Values estimated by a neural network:

(1 1 2) Al$_2$Pd$_9$Sb surface [P4/mmm, tetragonal]
functional: ML-RPBE
OH adsorption energy using the revised PBE functional of Hammer, Hansen and Nørskov: -0.11 eV

(1 1 2) chromium monogermanide surface [I4$_1$/amd, tetragonal]
functional: ML-r2SCAN
N adsorption energy (r2SCAN): -0.36 eV

Y4Hf5Sc6In6N9 [C2/m], (20-1) surface
functional: an ML model of the study of adsorption in HSE06+D4 (starting from r²SCAN's structures)
HSE06+D4 adsorption energy of hydrogen: -0.90 eV

(1 1 4) Pd$_5$SiZn$_2$ surface [I4/mmm, tetragonal]
functional: ML-RPBE
RPBE adsorption energy of N: 1.01 eV

SrCa3Pt4 [Pmm2], (001) surface
functional: an ML model of the study of adsorption in HSE06 (starting from r²SCAN's structures)
E$_{ads}$(N) from HSE06: 0.94 eV

Pd6Cu5S [Immm], (001) surface
functional: ML-r2SCAN
*OOH adsorption energy ΔE from r2SCAN: 3.73 eV

LaAu4Ga6 [P-6m2], (20-21) surface
functional: ML-RPBE
RPBE adsorption energy of Cl: -1.42 eV

MnAu [P4/mmm], (101) surface
functional: ML-RPBE
RPBE adsorption energy of H: 0.02 eV